| Crystal | Symmetry | System | Functional | Surface energy σ [J/m^2] |
|---|---|---|---|---|
| Cs7Er6CoS14 (cesium erbium cobalt sulfide) | R-3 | (10-11) surface plane | ML-r²SCAN | 0.4 |
| BaCu2In5 | Immm | (010) surface | ML-r²SCAN | 0.7 |
| CdBr2 (cadmium dibromide) | Pa-3 | (221) surface plane | ML-r²SCAN+rVV10 | 0.3 |
| SrLa2Al2Ge2Te3 | Cm | (011) surface | ML-r²SCAN+rVV10 | 0.7 |
| Hf-Ag-Ga compound HfAgGa2 | P4/mmm | (221) surface plane | ML-r²SCAN | 1.5 |
| Hf-Rh-Au compound Hf2RhAu | C2/m | (100) surface plane | ML-r²SCAN | 1.7 |
| CaBeSi2As4(110) surface | I-4 | - | ML-r²SCAN | 0.6 |
| In2SnS (indium tin sulfide) | I-42d | (110) surface plane | ML-r²SCAN+rVV10 | 0.5 |
| Ti2HgN (titanium mercury nitride) | P63/mmc | (20-21) surface plane | ML-r²SCAN | 1.8 |
| Rb2MoO4 (dirubidium molybdate) | Pnma | (112) surface plane | ML-r²SCAN+rVV10 | 0.4 |
| Ti-Zn-In compound Ti5ZnIn4 | P4/mmm | (112) surface plane | ML-r²SCAN | 1.4 |
| La3P | P63/mmc | (10-10) surface | ML-GGA-PBEsol | 0.7 |